Calculated results with some random noise added

- bixbyite Sc2O3, interstitial Br atom in the +1 charge state: approximate r2SCAN migration barrier (in all three dimensions) 1.62 eV
- silicon, one Na atom in an interstitial position next to one Sn atom in place of a host Si atom: approximate HSE06 binding energy for Sn_Si(0) + Na_i(+1) → Sn_Si–Na_i(+1) -0.08 eV
- YF3 [Pnma], diffusing Be interstitials [+2], orthorhombic: approximate r2SCAN kinetic barrier to long-range diffusion (along [0 1 0]) 0.86 eV
- MgO [Fm-3m], first-neighbour pair formed by one H atom in an interstitial position and a vacancy on the O sublattice: approximate HSE06 (remark: the atom fills the vacancy) binding energy (positive if they attract) (between neutral defects) 2.72 eV
- β-Si3N4 [P63/m], nearest-neighbor pair of Mg at a Si site and substitutional B on the Si sublattice: approximate HSE06 (remark: the host may rearrange around B_Si–Mg_Si(+1)) binding energy (positive if they attract) (B_Si(0) + Mg_Si(0) + h⁺ → B_Si–Mg_Si(+1)) 0.87 eV
- zircon, ZrSiO4, vacant O site as a nearest neighbour of P on the Si sublattice: approximate HSE06 binding energy (positive if they attract) (P_Si(+1) + v_O(+2) → P_Si–v_O(+3)) -0.68 eV
- α-Al2O3 [R-3c], substitutional Zn on the Al site next to Si occupying one Al site: approximate HSE06 E(+2/+1) − E_VBM 0.41 eV
- monoclinic HfO2, N atom at an interstitial site beside Ta at a Hf site: approximate HSE06 (remark: Ta_Hf–N_i(-2) can rearrange into a lower defect; Ta_Hf–N_i can rearrange into a lower defect) depth of the 0/-2 level below the CBM 1.88 eV
- β-Ga2O3, Be replacing a Ga atom paired with Li in place of one Ga atom: approximate HSE06 association energy for Be_Ga(-1) + Li_Ga(-1) → Be_Ga–Li_Ga(-2) 0.36 eV
- GeO2 [P42/mnm], interstitial Ga in charge state +3, rutile: approximate r2SCAN kinetic barrier to long-range diffusion (along [0 0 1]) 0.19 eV
- wurtzite ZnO, nearest-neighbour configuration of Al substituting for Zn and a single N atom replacing O: approximate HSE06 binding energy (positive if they attract) (between neutral defects) 1.75 eV
- cubic diamond (C), one O atom in place of a host C atom next to interstitial C: approximate HSE06 binding energy (positive if they attract) (O_C(0) + C_i(0) → O_C–C_i(0)) 9.49 eV
- fcc Ir, Nb_Ir + V_Ir complex: approximate r2SCAN long-range migration barrier (in all three dimensions) 2.33 eV
- α-quartz SiO2, Mg substituting for Si beside an As_Si substitution: approximate HSE06 (remark: the host may rearrange around As_Si–Mg_Si(+2); the host may rearrange around Mg_Si(+1); a lower state of Mg_Si(+1) may be missing) binding energy (positive if they attract) (As_Si(+1) + Mg_Si(+1) → As_Si–Mg_Si(+2)) 0.94 eV
- zinc-blende ZnSe, first-neighbour pair formed by Li on the Zn sublattice and a vacant Se site: approximate HSE06 energy released by the reaction Li_Zn(-1) + v_Se(0) → Li_Zn–v_Se(-1) 0.6 eV
- rutile SnO2, Ca replacing a Sn atom: approximate HSE06 ε(-1/-2) above the valence band maximum 0.83 eV
- 4H-SiC, Mg occupying one Si site with Be on the Si sublattice as its nearest neighbour: approximate HSE06 position of the -2/-3 level above the VBM 0.87 eV
- monoclinic ZrO2, La substituting for Zr in the first coordination shell of Nb at a site normally held by Zr: approximate HSE06 fixed-charge binding energy for La_Zr(-1) + Nb_Zr(+1) → La_Zr–Nb_Zr(0) 0.05 eV
- hexagonal La2O3, Y in place of one La atom next to the O vacancy: approximate HSE06 energy lowering upon pairing, Y_La(0) + v_O(-2) → Y_La–v_O(-2) -0.22 eV
- Si2N2O [Cmc21], Be on interstitial sites in the +2 charge state, orthorhombic: approximate r2SCAN migration barrier (along [0 0 1]) 0.89 eV
- tungstenite (WS2) [P63/mmc], niobium on the tungsten site beside a C_S substitution: approximate HSE06 (-1/-2) level measured from the valence band maximum 1.13 eV
- fcc Al, Cu substituting Al and migrating via a Al vacancy: approximate r2SCAN energy barrier for diffusion (excluding formation) (in all three dimensions) 0.64 eV
- wurtzite GaN, Ca on Ga's site next to Li on Ga's site: approximate HSE06 (remark: the host may rearrange around Ca_Ga–Li_Ga(+1)) binding energy with the Fermi level at the valence band's top 1.87 eV
- wurtzite AlN, B on Al's site next to a vacancy of Al: approximate HSE06 (remark: B_Al–v_Al can rearrange into a lower defect) energy of the 0/-1 transition above the valence band top 2.68 eV